{"formula": "K9Al2Zn6F23", "sg": "P2_1/m", "xc": "ML-DFT-HSE06", "high-frequency dielectric constant ε∞": 2.20}
{"formula": "V2OF7", "sg": "Pc", "xc": "ML-DFT-HSE06", "high-frequency dielectric constant ε∞": 2.64}
{"formula": "Sr3Sb2O9", "sg": "P-1", "xc": "ML-r2SCAN and HSE06", "high-frequency dielectric constant ε∞": 3.27}
{"formula": "SrLaMnSbO6", "sg": "P2_1", "xc": "ML-PBEsol+U", "high-frequency dielectric constant ε∞": 4.56}
{"formula": "Rb2CaPaTe4", "sg": "P2/m", "xc": "ML-DFT-r2SCAN", "ion-clamped dielectric constant (r²SCAN)": 5.35}
{"formula": "Ru4SeS7", "sg": "P-31m", "xc": "ML-DFT-r2SCAN", "ion-clamped dielectric constant (r²SCAN)": 15.6}
{"formula": "Sb2OSe2", "sg": "C2/m", "xc": "ML-DFT-HSE06", "high-frequency dielectric constant ε∞": 9.5}
{"formula": "BaRaSr2O4", "sg": "Cmc2_1", "xc": "ML-PBE0", "high-frequency dielectric constant ε∞": 3.52}
{"formula": "Ba2PbON2", "sg": "I-4m2", "xc": "ML-DFT-r2SCAN", "ion-clamped dielectric constant (r²SCAN)": 7.45}
{"formula": "RbTi4Cu2O11", "sg": "C2/m", "xc": "ML-HSE06, on the structure from r2SCAN", "high-frequency dielectric constant ε∞": 5.53}
{"formula": "Bi2MgRuS6", "sg": "C2/m", "xc": "ML-r2SCAN and HSE06", "high-frequency dielectric constant ε∞": 11.1}
{"formula": "Ba3Sr2BeS6", "sg": "C2/m", "xc": "ML-r2SCAN and r2SCAN+rVV10", "high-frequency dielectric constant ε∞": 4.51}